At the ML-HSE06 level, a (10-1)-oriented CaPt2WO6 surface [P2_1/c, No. 14] (from the bulk band edges) shows an electron affinity of 3.72 eV.
According to ML-HSE06, a (100)-oriented C16H14O6 surface [Pba2, No. 32] (from the bulk band edges) has an electron affinity of 2.77 eV.
At the ML-HSE06 level, a (100)-oriented Ni(RuO)2(PO4)2 surface [P2_1/c, No. 14] (from the bulk band edges) shows an electron affinity of 5.61 eV.
According to ML-HSE06, a (100)-oriented ordered Cd0.75Hg0.25Se surface [P-43m, No. 215] (from the bulk band edges) has an electron affinity of 4.78 eV.
At the ML-HSE06 level, a (11-1)-oriented monoclinic NaN3 surface (from the bulk band edges) shows an electron affinity of 0.96 eV.
According to ML-HSE06, a (11-2)-oriented Sr3Si2P2N2 surface [P2_1/c, No. 14] (from the bulk band edges) has an electron affinity of 1.87 eV.
At the ML-HSE06 level, a (110)-oriented ordered MgSe0.875S0.125 surface [F-43m, No. 216] (from the bulk band edges) shows an electron affinity of 3.17 eV.
At the ML-r2SCAN level, the (10-10) surface of Cu6GeWSe8 [P63mc] (from the bulk band edges) shows an electron affinity of 4.23 eV.
According to ML-HSE06, a (11-1)-oriented Mn2SrSeO6 surface [C2/m, No. 12] (from the bulk band edges) has an electron affinity of 2.69 eV.
At the ML-r2SCAN level, a (11-20)-oriented Ba2NdRuO6 surface [R-3, No. 148] (from the bulk band edges) (remark: 4f levels left out) shows an electron affinity of 4.13 eV.
According to ML-HSE06, a (111)-oriented CaCr2Se4 surface [Fd-3m, No. 227] (from the bulk band edges) has an electron affinity of 3.22 eV.
According to ML-HSE06, a (110)-oriented La2Sn2O7 surface [Cmc2_1, No. 36] (from the bulk band edges) has an electron affinity of 2.50 eV.